Surrogate-model predictions:

| crystal | symmetry | system | theory | remark | result |
|---|---|---|---|---|---|
| Sc4MnGe8 | Pmm2 | - | ML-DFT (r2SCAN) | - | energy of formation -0.5 eV per atom |
| In0.1875Al0.0625Ga0.75As/Sn on In0.25Ga0.75As(110) | - | - | ML-HSE06 + spin-orbit coupling | this method failed a lab check | hole barrier from the first layer into the second -0.8 eV |
| Ca6La4Ge3As2Pd30(01-11) surface | P-3m1 | - | ML-RPBE | - | adsorption energy of Cl by RPBE -1.8 eV |
| Pnma ScAlO3(100) on Fm-3m PbSe(100) | - | - | ML-r²SCAN+rVV10 | this method failed a lab check | work of separation 0.6 J/m² |
| Pt2KRbO4 | Amm2 | - | ML-hybrid DFT (HSE06) | - | predicted band gap 1.2 eV |
| MnAl5 | R-3c | (11-26) surface | ML-DFT (r2SCAN) | - | work function 4.2 eV |
| AgLaBaTe3(101) surface | Pnma | from the bulk band edges | ML-hybrid DFT (HSE06) | - | ionization potential 5.7 eV |
| La3Rh2Ge4 | C2/m | - | ML-DFT (r2SCAN) | - | energy of formation -0.9 eV per atom |
| Cd0.625Zn0.375Se–In0.4375Al0.5625P0.625Sb0.375 heterointerface, (001) orientation, at the in-plane lattice constant of Hg0.6875Mg0.3125Se | - | - | ML-HSE06 + spin-orbit coupling | this method failed a lab check | electron barrier from the first layer into the second 0.7 eV |
| tetragonal CuGaS2(101) on top of SiO2(110) (I-42d) | - | - | ML-r²SCAN+rVV10 | this method failed a lab check | work of separation 1.3 J/m² |
| Ga0.4375In0.5625Sb–Ga0.75In0.25Sb heterointerface, (001) orientation, at the in-plane lattice constant of In0.0625Ga0.9375Sb | - | - | ML-HSE06 + spin-orbit coupling | this method failed a lab check | hole barrier from the first layer into the second 0.1 eV |
| Mg4AlSiRu4 | P-31m | - | ML-DFT (r2SCAN) | - | predicted band gap 0.0 eV |
| Bi4Te2Se | R-3m | - | ML-r²SCAN+D4 | - | bulk modulus 32 GPa |
| non-crystalline In9Ti29S62 | - | - | ML-r²SCAN+rVV10 | a learned potential made the glass | Young's modulus 55 GPa |
| Rb5Sc3Sb2Br15 | P63/mmc | - | ML-r²SCAN+rVV10 | - | bulk modulus 17 GPa |
| Zr11Y6P4Se2S27 | C2/m | neutral S vacancy (V_S), under sulfur-rich conditions | ML-r²SCAN+rVV10 | - | defect formation energy 2.8 eV |